Machine-learning estimates:

AcO₆ScTe in No. 149 by ML-r²SCANh => estimated band gap 4.8 eV
NdThGeAs in P-3m1 by ML-r²SCAN+rVV10 (remark: 4f levels left out) => estimated band gap 0.0 eV
Y2Co4AuSi3 in P-4m2 by ML-r2SCAN => estimated band gap 0.0 eV
Al₄La₃O₉Te₃Y in No. 2 by ML-r²SCAN+D4 => estimated band gap 1.9 eV
Sr2C3Al in Fddd by ML-r2SCAN => estimated band gap 0.0 eV
GeIn₈Rh₃Sc₆ in No. 186 by ML-r2SCAN => estimated band gap 0.0 eV
CaCoLaO₄ in No. 107 by ML-r2SCAN => estimated band gap 0.9 eV
Sc3Hf4Sn2O10 in R-3m by ML-r2SCAN => estimated band gap 0.0 eV
AgMoTa₈V₉ in No. 9 by ML-r2SCAN => estimated band gap 0.0 eV
Cd4Te2PO13 in P1 by ML-r2SCAN => estimated band gap 1.0 eV
HLi₂O₄V in No. 14 by ML-r2SCAN => estimated band gap 4.2 eV
FeGa₃O₆ in No. 2 by ML-r²SCAN+U => estimated band gap 2.8 eV
AuCsIn₃Tl in No. 63 by ML-r²SCAN+rVV10 => estimated band gap 0.0 eV
Bi₄F₃I₃La₄ in No. 166 by ML-r²SCAN+rVV10 => estimated band gap 0.0 eV
O₈S₂Si in No. 15 by ML-r2SCAN => estimated band gap 6.5 eV
AtO₈S₂Tl in No. 12 by ML-r2SCAN => estimated band gap 3.1 eV